crystal  theory  density [g/cm³]
amorphous Si61Al20La19 oxynitride with 38% N  an ML model of a learned potential  3.6
amorphous Si62Sc27Ti11 oxide  an ML model of a learned potential  2.6
a-SiO2-MgO-TiO2-Ta2O5 (molar ratio 57.4:33.8:6.2:2.6)  an ML model of a learned potential  2.8
amorphous silicon strontium titanium oxynitride (Sr/(Si+Sr+Ti) = 0.14, Ti/(Si+Sr+Ti) = 0.05, N/(N+O) = 0.07)  an ML model of a learned potential  2.6
a-SiO2-Al2O3 (molar ratio 91.3:8.7)  an ML model of a learned potential  2.2
a-Si0.46Y0.35Sc0.19O1.11N0.41  an ML model of a learned potential  3.9
amorphous As80Ta20 oxide  an ML model of a learned potential  4.4
a-Y2O3-SiO2-SrO (molar ratio 29:46.5:24.5)  an ML model of a learned potential  4.2
a-Se63Te25Si12  an ML model of a learned potential  4.3
a-Te59Si20Se16As5  an ML model of a learned potential  4.5
a-Si0.71Sr0.2Al0.09O1.55N0.14  an ML model of a learned potential  2.8
a-Te43Se33Sb24  an ML model of a learned potential  5.6
amorphous As36Se44Ga20  an ML model of a learned potential  4.5
a-MgO-SiO2-SrO (molar ratio 57:34:9)  an ML model of a learned potential  3.0
a-S37Se22Si19Sb15Ga7  an ML model of a learned potential  3.2
a-Se50As36Ga14  an ML model of a learned potential  4.5
a-SrO-SiO2-TiO2 (molar ratio 49:43:8)  an ML model of a learned potential  3.6
a-Ge10S90  an ML model of a learned potential  2.1
a-Al2O3-La2O3-SiO2-SrO (molar ratio 56.9:26.6:9.2:7.3)  an ML model of a learned potential  4.1
a-Y2O3-Al2O3-Sc2O3-SiO2 (molar ratio 36:33.3:10.8:19.8)  an ML model of a learned potential  4.0
a-Y2O3-Al2O3-SiO2-Ta2O5 (molar ratio 36.5:25.2:26.1:12.2)  an ML model of a learned potential  4.8
a-Te46As42Se12  an ML model of a learned potential  5.2
a-Te36Se35Ge20Ga9  an ML model of a learned potential  4.8
amorphous Al54Sc32Ta14 oxide  an ML model of a learned potential  4.2